Calculated results with some random noise added

Calculations on the Ti–N complex (Ti_Hf–N_O) in HfO2 [No. 29] with approximate DFT-HSE06 yield a binding energy (positive if they attract) (N_O(-1) + Ti_Hf(-2) → N_O–Ti_Hf(-3)) of -0.34 eV.

With approximate DFT-HSE06, we obtain for the Li–Fe complex (Li_Ga–Fe_Ga) in GaN a transition level below conduction band (-1/-2) of 1.45 eV.

Calculations on the Zn–Be complex (Zn_Al–Be_Al) in AlN with approximate DFT-HSE06 yield a transition level above valence band (+1/0) of 0.12 eV.